Learned estimates of DFT results for real and hypothetical materials (not calculations):

1. Hf2CsPS6 (P-31m, no. 162): ML-r²SCAN+rVV10 K0 26.0 GPa
2. Zn3PtNb2 (P6_3/mmc, no. 194): ML-DFT (r2SCAN) K0 180 GPa